KAg₁₆Cu₇P₈S₃₂ (I-4, No. 82) | ML-GW (G0W0@r2SCAN) | estimated band gap 2.01 eV
Mn2ZnCd9Te12 (Cmcm) | ML-DFT-HSE06 | electronic permittivity 7.16
interface between MgEr and Ga₂AsSb(001) | ML-r2SCAN with HSE06 band edges (remark: this method failed a lab check; 4f levels left out) | electron barrier -0.15 eV
interface between Zr₆FeAl₂ and Ga₂AsP(001) | ML-DFT-r2SCAN | interface energy -0.65 J/m²
(11-20) TiHf₂ surface (P6/mmm, No. 191) | ML-DFT-r2SCAN | work function 4.37 eV
monolayer PdS2 on Ca2N | ML-r2SCAN+rVV10 | unrelaxed work of separation 2.25 J/m²
LiCl(100)/InNbO₄(110) heterojunction | ML-r2SCAN+rVV10 with HSE06 band edges | valence offset (film less substrate) 0.39 eV
RaZnBi₂ (I4/mmm, No. 139) | ML-r2SCAN+rVV10 | shear modulus 21.9 GPa
SrSn₀.₂₅Zr₀.₇₅O₃/SrZrO₃ on SrHf₀.₇₅Ti₀.₂₅O₃(001) | an ML model of a dielectric-dependent hybrid + SOC (remark: this method failed a lab check) | electron barrier from the first layer into the second -0.35 eV
Zn3Be4O7 (P63), interstitial O | ML-DFT-HSE06 (remark: further charges may be stable) | transition level above valence band (+1/0) 0.68 eV
Au₃Ge₅P₆ (I-43m, No. 217) | ML-DFT-r2SCAN | electronic permittivity by r2SCAN 18.7
In₂TiO₅ (indium titanate) (P-42₁c, No. 114) | ML-DFT-r2SCAN | electronic permittivity 4.67